Properties predicted by machine learning for possibly hypothetical materials

compound, symmetry, system, method, remark, result
monoclinic V2Zr3Si5 (vanadium zirconium silicide), No. 12, (40-3) face, ML-DFT-r2SCAN, -, vacuum work function 4.13 eV
two-layer AlIO4 slab, -, -, ML-r2SCAN+rVV10, this method failed a lab check, separation work 0.561 J m⁻²
monoclinic Bi2TiPdS6 (bismuth titanium palladium sulfide), No. 14, -, ML-DFT-r2SCAN, -, static dielectric constant 70
hexagonal ZnO(0001)A/orthorhombic GeSe(100), -, -, ML-r2SCAN+rVV10, this method failed a lab check, interface separation energy 1.22 J m⁻²
monoclinic RuNb4S8 (ruthenium niobium sulfide), No. 12, -, ML-DFT-HSE06, -, estimated band gap E_g 0.00 eV
Ba10Cu5Ag2P6Au3, P4/mmm, -, ML-DFT-r2SCAN, -, estimated band gap E_g 0.00 eV
CdS(0001) contacted by Sn, -, -, ML-DFT-r2SCAN, -, interface energy per unit area 0.27 J m⁻²
Mg(0001)/SrMoO4(001) interface, -, -, ML-r2SCAN+rVV10 with HSE06 band edges, -, electron injection barrier 0.48 eV